Estimated by a model fitted to DFT

According to surrogate r2SCAN+rVV10, a film of Au(001) on NaTaO3(001) (remark: this method failed a lab check: a work of adhesion's change between two substrates) has an interface separation energy of 0.67 J m-2.
At the surrogate r2SCAN+rVV10 level, CuAl2(110) deposited on YGa2(0001) shows a work of separation per unit area of 2.48 J m-2.
According to surrogate r2SCAN+rVV10, Pm-3m HoHg(100) on Fm-3m Pb(110) has a work of separation per unit area of 2.05 J m-2.
According to surrogate r2SCAN+rVV10, Mo3B2(110) deposited on MgTe(10-10) (remark: this method failed a lab check: work of separation) has a work of separation per unit area of 1.69 J m-2.
At the surrogate r2SCAN+rVV10 level, Pmmn Cu3Al(001) on Cmcm Pd3Te2(110) shows a work of separation per unit area of 2.4 J m-2.
At the surrogate r2SCAN+rVV10 level, ZrNi3(0001) deposited on CaSb2O6(11-20) (remark: this method failed a lab check: work of separation) shows a work of separation per unit area of 3.19 J m-2.
At the surrogate r2SCAN+rVV10 level, cubic ZnS(110) deposited on CuBSe2(101) shows a work of separation per unit area of 0.51 J m-2.
According to surrogate r2SCAN+rVV10, Nb4AlC3(0001) deposited on BaTiF6(11-20) (remark: this method failed a lab check: work of separation) has a work of separation per unit area of 0.61 J m-2.
At the surrogate r2SCAN+rVV10 level, I-4 Ni3P(110) on Pm-3m ScPt3(100) shows a work of separation per unit area of 3.32 J m-2.
According to surrogate r2SCAN+rVV10, Cu(100) deposited on LiH(100) (remark: this method failed a lab check: work of separation) has a work of separation per unit area of 0.91 J m-2.
At the surrogate r2SCAN+rVV10 level, Im-3m Na(100) on C2/m CuNbO3(110) (remark: this method failed a lab check: work of separation) shows a work of separation per unit area of 1.17 J m-2.
According to surrogate r2SCAN+rVV10, ScB2(0001) deposited on CuAu3(100) has a work of separation per unit area of 3.93 J m-2.
According to surrogate r2SCAN+rVV10, Co2MnAl(100) deposited on CeO2(111) (remark: this method failed a lab check: work of separation) has a work of separation per unit area of 2.38 J m-2.
According to surrogate r2SCAN+rVV10, ZnSe(110) deposited on cubic Pr2O3(110) has a work of separation per unit area of 1.2 J m-2.
At the surrogate r2SCAN+rVV10 level, Pnma HfSi(110) on P63/mcm Hf5Si3(10-10) shows a work of separation per unit area of 4.14 J m-2.
According to surrogate r2SCAN+rVV10, Ti6Ge5(110) deposited on NdCd(111) has a work of separation per unit area of 2.56 J m-2.